Estimates, from a fitted model

# ML-estimated highest phonon frequency [cm⁻¹]
KCsMnF₆: 619
V2PdS6: 435
SrGe₆ [P6₃/mmc]: 230
CdP: 337
La₃NbO₃: 480
BaNiS₅Y₂: 390
LuPdSn: 196
Ti₂ZnCdO₆: 739
Mn₂Te₂Se₇: 236
CrAg(AsS₃)₂: 450
Sb2Te2.6Se0.4: 163
Rb₂AgBiBr₆: 179
I₉K₃V₂: 241
KEuO₂: 450
Fe₂.₅₆Ti₀.₄₄O₄: 695
HoCrTeRh₂O₉: 767
NaN [I4₁/acd]: 1317
Si₀.₉Ge₀.₁BiTe₃: 451
Sb₂SiZn: 354
NaGaSbCl₇: 379
Cs₁₅Na₃Mn₂Mo₃S₂₀: 467
C₂CuH₄O₆: 3239
C₆H₁₈Mn₃N₄O₉S₃: 3042
CaGa2Si2O8: 1041